At the ML-r²SCAN level, tetragonal Ba$_6$Mg$_{23}$ (1 0 0) (P4/m, no. 83) shows a γ$_{surf}$ of 0.62 J/m^2.
At the ML-r²SCAN level, triclinic MnNi$_2$Mo$_2$O$_8$Br$_2$ (1 1 1) (P1, no. 1) shows a γ$_{surf}$ of 0.38 J/m^2.
According to ML-r²SCAN+D4, monoclinic oxygen (1 1 1) (C2/m, no. 12) has a γ$_{surf}$ of 0.38 J/m^2.
At the ML-r²SCAN level, the (111) surface of BaTiAg3P5S14 (I4/mcm) shows a γ$_{surf}$ of 0.21 J/m^2.
According to ML-r²SCAN, orthorhombic Ba$_2$RuO$_6$ (0 1 1) (Imm2, no. 44) has a γ$_{surf}$ of 0.36 J/m^2.
According to ML-r²SCAN, triclinic scandium zirconate (0 1 -1) (P-1, no. 2) has a γ$_{surf}$ of 1.09 J/m^2.
According to ML-r²SCAN, the (111) surface of Hg2AuBiO4 (Pbam) has a γ$_{surf}$ of 0.37 J/m^2.
At the ML-r²SCAN+rVV10 level, orthorhombic Sc$_2$CoCuSn$_2$ (0 1 0) (Pmc2$_1$, no. 26) shows a γ$_{surf}$ of 1.56 J/m^2.
According to ML-r²SCAN, orthorhombic LiSr$_3$Pt (1 0 1) (Pnma, no. 62) has a γ$_{surf}$ of 0.41 J/m^2.
According to ML-r²SCAN, cubic CsRbO (1 1 1) (Fm-3m, no. 225) has a γ$_{surf}$ of 0.19 J/m^2.
According to ML-r²SCAN, tetragonal Lu$_2$Pd$_2$Sn (1 0 0) (P4/mbm, no. 127) has a γ$_{surf}$ of 1.37 J/m^2.
At the ML-r²SCAN+rVV10 level, hexagonal YInSe$_2$ (0001) (P6$_3$/mmc, no. 194) shows a γ$_{surf}$ of 0.24 J/m^2.
According to ML-r²SCAN, the (001) surface of Mg2Zn2Te3Se (I41/a) has a γ$_{surf}$ of 0.40 J/m^2.
At the ML-r²SCAN level, the (100) surface of MnPt (P4/mmm) shows a γ$_{surf}$ of 2.24 J/m^2.
According to ML-r²SCAN, monoclinic Ta$_{11}$Rh$_4$ (1 0 2) (P2/m, no. 10) has a γ$_{surf}$ of 2.86 J/m^2.
At the ML-r²SCAN level, rhombohedral MnFe$_3$Mg$_4$ (10-14) (R-3m, no. 166) shows a γ$_{surf}$ of 1.21 J/m^2.
At the ML-r²SCAN level, cubic PdRhAl$_2$ (1 0 0) (Fm-3m, no. 225) shows a γ$_{surf}$ of 1.94 J/m^2.
At the ML-r²SCAN+U level, monoclinic GaSnTaO$_6$ (1 1 -1) (P2/c, no. 13) shows a γ$_{surf}$ of 1.29 J/m^2.
According to ML-r²SCAN, monoclinic LaBiZnO$_4$ (0 1 0) (Pc, no. 7) has a γ$_{surf}$ of 0.71 J/m^2.
At the ML-r²SCAN level, triclinic BiTiVO$_6$ (0 1 0) (P-1, no. 2) shows a γ$_{surf}$ of 0.52 J/m^2.
At the ML-r²SCAN level, orthorhombic YTi$_6$In$_2$Bi$_2$Pd$_7$ (1 1 1) (Cmmm, no. 65) shows a γ$_{surf}$ of 1.30 J/m^2.
According to ML-r²SCAN+rVV10, hexagonal NaInSi (21-30) (P6$_3$mc, no. 186) has a γ$_{surf}$ of 0.74 J/m^2.
According to ML-r²SCAN, the (0001) surface of La3AsO6 (R-3) has a γ$_{surf}$ of 0.46 J/m^2.
According to ML-r²SCAN, orthorhombic Ti$_6$Mn$_5$Ir (0 1 0) (Immm, no. 71) has a γ$_{surf}$ of 2.02 J/m^2.
According to ML-PBEsol, tetragonal Sc$_2$Si (1 0 5) (I4/mcm, no. 140) has a γ$_{surf}$ of 1.58 J/m^2.
At the ML-r²SCAN+rVV10 level, tetragonal TlYTe$_4$ (0 0 1) (P4/nbm, no. 125) shows a γ$_{surf}$ of 0.27 J/m^2.
At the ML-r²SCAN level, the (100) surface of NaSCuP (Pmn21) shows a γ$_{surf}$ of 0.36 J/m^2.
According to ML-r²SCAN, monoclinic Ga$_{24}$TiSi$_5$O$_{48}$ (1 0 1) (P2/m, no. 10) has a γ$_{surf}$ of 0.92 J/m^2.
At the ML-r²SCAN level, the Li2CeF6 (10-13) surface (P-31m) shows a γ$_{surf}$ of 0.41 J/m^2.
At the ML-r²SCAN level, the (120) surface of Rb3Tl3PtO8 (P212121) shows a γ$_{surf}$ of 0.58 J/m^2.
According to ML-PBEsol, the (110) surface of Sc3TaN4 (Pm-3m) has a γ$_{surf}$ of 1.99 J/m^2.
At the ML-r²SCAN+rVV10 level, the (100) surface of SiPd7 (P1) shows a γ$_{surf}$ of 1.90 J/m^2.